{"compound": "monoclinic La7Ta2SbPb2O19", "space_group": "C2/c", "system": "Cl_{O} defect", "method": "ML-DD-RSH-CAM", "remark": "further charges may be stable", "transition level ε(0/1+) measured down from the CBM [eV]": 1.3}
{"compound": "Sn3O3N2", "space_group": "Cmcm", "system": "interstitial H", "method": "ML-DD-RSH-CAM", "remark": "further charges may be stable", "transition level ε(0/1+) measured down from the CBM [eV]": 0.2}
{"compound": "tetragonal magnesium germanium nitride (MgGeN2)", "space_group": "I-42d", "system": "O_{Mg} defect", "method": "ML-DFT-HSE06", "remark": "further charges may be stable", "transition level ε(0/1+) measured down from the CBM [eV]": 2.6}
{"compound": "monoclinic Sr2Ti4O9F2", "space_group": "C2/m", "system": "O_{F} defect", "method": "ML-DFT-HSE06", "remark": "further charges may be stable", "transition level ε(0/1+) measured down from the CBM [eV]": 3.5}
{"compound": "cubic beryllium sulfide (BeS)", "space_group": "F-43m", "system": "vanadium replacing Be", "method": "ML-r2SCAN with HSE06 band edges", "remark": "further charges may be stable", "transition level ε(0/1+) measured down from the CBM [eV]": 1.9}
{"compound": "orthorhombic Sc3TlAg2S6", "space_group": "Pnna", "system": "S_{i} defect", "method": "ML-DFT-HSE06", "remark": "further charges may be stable", "transition level ε(0/1+) measured down from the CBM [eV]": 1.9}
{"compound": "Mg2V2O7", "space_group": "P-1", "system": "Ba on Mg's site", "method": "ML-r2SCAN with HSE06 band edges", "remark": "further charges may be stable", "transition level ε(0/1+) measured down from the CBM [eV]": 3.2}
{"compound": "tetragonal SrLa2Tl2O7", "space_group": "I4/mmm", "system": "Tl_{La} defect", "method": "ML-DFT-HSE06", "remark": "further charges may be stable", "transition level ε(0/1+) measured down from the CBM [eV]": 1.8}
{"compound": "rhombohedral Bi2TeS2", "space_group": "R3m", "system": "F_{Te} defect", "method": "ML-DFT-HSE06", "remark": "further charges may be stable", "transition level ε(0/1+) measured down from the CBM [eV]": 0.0}
{"compound": "rhombohedral tungsten disulfide (WS2)", "space_group": "R3m", "system": "W_{i} defect", "method": "ML-DFT-HSE06", "remark": "further charges may be stable", "transition level ε(0/1+) measured down from the CBM [eV]": 0.5}
{"compound": "orthorhombic lanthanum scandate (LaScO3)", "space_group": "Pmmn", "system": "O_{i} defect", "method": "ML-DFT-HSE06", "remark": "further charges may be stable", "transition level ε(0/1+) measured down from the CBM [eV]": 5.2}
{"compound": "rhombohedral rhodium trifluoride (RhF3)", "space_group": "R-3c", "system": "Cu_{i} defect", "method": "ML-DFT-HSE06", "remark": "further charges may be stable", "transition level ε(0/1+) measured down from the CBM [eV]": 0.5}
{"compound": "SrAgPO4", "space_group": "Cmcm", "system": "F on O's site", "method": "ML-r2SCAN with HSE06 band edges", "remark": "further charges may be stable", "transition level ε(0/1+) measured down from the CBM [eV]": 0.8}
{"compound": "monoclinic Ti2Ir2TlSb", "space_group": "Pm", "system": "Va_{Ir} defect", "method": "ML-DFT-HSE06", "remark": "further charges may be stable", "transition level ε(0/1+) measured down from the CBM [eV]": 0.3}
{"compound": "cubic BiRhS", "space_group": "P213", "system": "F_{S} defect", "method": "ML-DFT-HSE06", "remark": "further charges may be stable", "transition level ε(0/1+) measured down from the CBM [eV]": 0.0}
{"compound": "monoclinic Ba2GaGeN", "space_group": "P21/m", "system": "Ge_{N} defect", "method": "ML-DFT-HSE06", "remark": "further charges may be stable", "transition level ε(0/1+) measured down from the CBM [eV]": 0.2}
{"compound": "LiAuF4", "space_group": "C2/c", "system": "S on F's site", "method": "ML-r2SCAN with HSE06 band edges", "remark": "further charges may be stable", "transition level ε(0/1+) measured down from the CBM [eV]": 2.5}
{"compound": "monoclinic Mo2Ge2AsP3", "space_group": "C2", "system": "Va_{P} defect", "method": "ML-DFT-HSE06", "remark": "further charges may be stable", "transition level ε(0/1+) measured down from the CBM [eV]": 0.6}
{"compound": "cubic scandium nitride (ScN)", "space_group": "Fm-3m", "system": "H_{i} defect", "method": "ML-r2SCAN with HSE06 band edges", "remark": "further charges may be stable", "transition level ε(0/1+) measured down from the CBM [eV]": 0.0}
{"compound": "orthorhombic SrZn2O3", "space_group": "Immm", "system": "Nd_{Sr} defect", "method": "ML-DFT-HSE06", "remark": "further charges may be stable; 4f levels left out", "transition level ε(0/1+) measured down from the CBM [eV]": 0.0}
{"compound": "Ba2Sr3As4", "space_group": "P21/c", "system": "O on As's site", "method": "ML-DFT-HSE06", "remark": "further charges may be stable", "transition level ε(0/1+) measured down from the CBM [eV]": 0.6}
{"compound": "PtGa6Ge2O9", "space_group": "Fm-3m", "system": "Fe on Pt's site", "method": "ML-DFT-HSE06", "remark": "further charges may be stable", "transition level ε(0/1+) measured down from the CBM [eV]": 2.1}
{"compound": "orthorhombic RuGa2", "space_group": "Fddd", "system": "Si_{Ga} defect", "method": "ML-r2SCAN with HSE06 band edges", "remark": "further charges may be stable", "transition level ε(0/1+) measured down from the CBM [eV]": 0.0}
{"compound": "tetragonal K2MgH4", "space_group": "I4/mmm", "system": "Ba_{K} defect", "method": "ML-DFT-HSE06", "remark": "further charges may be stable", "transition level ε(0/1+) measured down from the CBM [eV]": 0.3}
{"compound": "ZnO", "space_group": "P63mc", "system": "Al on Zn's site", "method": "ML-DFT-HSE06", "remark": "further charges may be stable", "transition level ε(0/1+) measured down from the CBM [eV]": 0.0}
{"compound": "Ba2InSiAs", "space_group": "P21/m", "system": "O on As's site", "method": "ML-r2SCAN+rVV10 with HSE06 band edges", "remark": "further charges may be stable", "transition level ε(0/1+) measured down from the CBM [eV]": 0.0}
{"compound": "tetragonal NaZnP", "space_group": "P4/nmm", "system": "Fe_{Zn} defect", "method": "ML-DFT-HSE06", "remark": "further charges may be stable", "transition level ε(0/1+) measured down from the CBM [eV]": 1.5}
{"compound": "tetragonal Cd4MgS5", "space_group": "I-4", "system": "S_{i} defect", "method": "ML-r2SCAN with HSE06 band edges", "remark": "further charges may be stable", "transition level ε(0/1+) measured down from the CBM [eV]": 1.9}
{"compound": "tetragonal praseodymium oxychloride (PrOCl)", "space_group": "P4/nmm", "system": "O_{Cl} defect", "method": "ML-r2SCAN+rVV10 with HSE06 band edges", "remark": "further charges may be stable; 4f levels left out", "transition level ε(0/1+) measured down from the CBM [eV]": 4.1}
{"compound": "monoclinic KAlSiO4", "space_group": "P21", "system": "Pd_{Al} defect", "method": "ML-r2SCAN with HSE06 band edges", "remark": "further charges may be stable", "transition level ε(0/1+) measured down from the CBM [eV]": 4.8}
{"compound": "ZnPb2F6", "space_group": "P-1", "system": "F vacancy", "method": "ML-DFT-HSE06", "remark": "further charges may be stable", "transition level ε(0/1+) measured down from the CBM [eV]": 1.5}
{"compound": "trigonal SrBi2O6", "space_group": "P-31m", "system": "Sn_{Bi} defect", "method": "ML-r2SCAN with HSE06 band edges", "remark": "further charges may be stable", "transition level ε(0/1+) measured down from the CBM [eV]": 1.8}